Surrogate-model predictions

α-Al2O3 [R-3c], indium–carbon defect pair (In_Al–C_O)
functional: estimated DFT-HSE06
E_b (C_O[0] + In_Al[0] → (C_O–In_Al)[0], energy released on pairing): 0.4 eV

3C-SiC, tin–nitrogen defect pair (Sn_Si–N_C)
functional: surrogate DFT-HSE06
E_b (E_F at the CBM, energy released on pairing): 0.1 eV

ferroelectric orthorhombic HfO2, copper–copper defect pair (Cu_i–Cu_i)
functional: ML-predicted DFT-HSE06
E_b (Cu_i[+] + Cu_i[2+] → (Cu_i–Cu_i)[3+], energy released on pairing): -0.02 eV

HfZrO4 [Pc], silicon–copper defect pair (Si_Zr–Cu_Zr), an ordered alloy
functional: estimated DFT-HSE06
E_b (Cu_Zr[3−] + Si_Zr[2−] → (Cu_Zr–Si_Zr)[5−], energy released on pairing): -0.18 eV

monoclinic Ga2O3, nitrogen–fluorine defect pair (N_i–F_i)
functional: ML-predicted DFT-HSE06
E_b (F_i[−] + N_i[0] → (F_i–N_i)[−], energy released on pairing): 0.37 eV

alpha-quartz SiO2 [P3221], selenium–carbon defect pair (Se_O–C_Si)
functional: ML-predicted DFT-HSE06
E_b (C_Si[2−] + Se_O[0] → (C_Si–Se_O)[2−], energy released on pairing): 2.1 eV

α-GaN, copper–carbon defect pair (Cu_i–C_N)
functional: surrogate DFT-HSE06
E_b (C_N[0] + Cu_i[2+] → (C_N–Cu_i)[2+], energy released on pairing): 0.81 eV